Machine-learning estimates for materials that may not exist (not calculations).

According to ML-r2SCAN, the Y2NiSn4(011) surface (Amm2) has a work function of 4.10 eV.
According to ML-RPBE, the ordered AlAs0.5Sb1.5(110) surface (Immm) has a work function of 4.38 eV.